Estimates, from a fitted model

# ML-estimated band gap E_g [eV]; ML-estimated thermal conductivity [W/(cm K)]; ML-estimated bulk modulus [GPa]
CeBTe3 = 1.02 0.0112 35
NaAuO2 (sodium aurate) = 1.72 0.051 67
Bi0.87Dy0.13VO4 = 2.67 0.0156 80
Ni0.6Cu0.4SeO4 = 2.90 0.0325 58
Sr3Ga2N4 = 2.41 0.0296 100
CuBiY2Se6 = 0.94 0.0078 49
Ni3Sb6I4O11 = 2.34 0.0158 33
SrOF = 4.79 0.0269 80
Cr2GeTe3 = 0.32 0.0157 40
NdYbS3 = 1.79 0.0137 80
InLu3Te6 = 1.00 0.0092 39
SrO0.95Se0.05 = 5.03 0.061 90
BiScNa4Cs2Cl12 = 3.58 0.00460 19
Sr0.25Ca0.75O = 6.22 0.082 110
K3Sm0.96Ce0.04As2O8 = 5.18 0.0173 52
SrKCS3F = 4.10 0.0115 26
Mg0.7Zn0.3Br2 = 5.55 0.0119 20
Mo0.4Cr0.6PbO4 = 2.48 0.0125 59
CeIn3S5.99Te0.01 = 1.10 0.0101 62
SbBrO = 2.99 0.0148 25
Rb2SnBr3.5I2.5 (Fm-3m, no. 225) = 1.88 0.00473 12
BiInS3 = 1.39 0.0082 44
Li2Si4Ni5O14 = 4.54 0.0471 140
BiOBr0.16I0.84 = 1.70 0.0086 38